Surrogate-model predictions

Q: What does surrogate HSE06 give for Ga on Al's site next to La on Al's site in α-Al2O3 in R-3c?
A: The E_b for E_F at the CBM (isolated defects minus complex) is 0.45 eV.

Task: estimate the estimated HSE06 result for a nearest-neighbor C(O)–W(Hf) pair in monoclinic HfO2.
Answer: E_b for C(O) (q = +3) + W(Hf) (q = +1) ⇌ (C(O)–W(Hf)) (q = +4) (isolated defects minus complex) 0.51 eV